Predictions of a model fitted to DFT for real and hypothetical materials.

When RhPt3In (Cmcm) is calculated with ML-r²SCAN, the B0 is 226 GPa.
We ran ML-r²SCAN+rVV10 on amorphous CaWOxNy (Ca:W = 57:43, O:N = 82:18) (remark: a learned potential made the glass) and found that its formation energy per atom (E_form) is -2.55 eV/atom.
We ran ML-r²SCAN+rVV10 with HSE06 band edges on monolayer ZrNCl on Ag(111) (remark: this method failed a lab check) and found that its φBn is 0.12 eV.
We ran ML-r²SCAN on a film of crystalline Pd3V on ZrO2, interfacial oxygen 2 nm⁻² (remark: a learned potential made the glass) and found that its rigid work of separation is 2.76 J/m².